Cu3Au(111) on TaB(101) (CrB structure) | ML-r2SCAN+rVV10 (remark: this method failed a lab check) | work of separation 3.36 J m⁻²
Mg5Bi3BC (No. 139) | ML-HSE06 hybrid DFT | predicted band gap 0.00 eV